Estimates, from a fitted model

# ML-estimated highest phonon frequency [cm⁻¹]; ML-estimated thermal conductivity [W/(m K)]
PbLaFeVO6 = 760, 1.98
SnZnCl4 = 306, 0.68
CdMgP2O7 = 1207, 2.76
VSb5O12 = 860, 3.13
Ta2Ba2Si2P4O21 = 1290, 2.65
Tb2Te2O7 (space group Fd-3m, cubic) = 742, 1.74
PtTl2Br4 = 209, 0.50
Ho2Be2GeO7 = 936, 4.43
Ir10ScNa6O21 = 659, 4.87
Ce2Gd3Si4 = 315, 2.29
Y2NF3 = 551, 3.99
LiAsO2 = 821, 3.17
CuGe2(ON)2 = 968, 9.1
RbSePtOs2 (space group P-3m1, trigonal) = 290, 7.6
V2MnTe6 = 261, 2.29
BiIn2O5 = 690, 2.77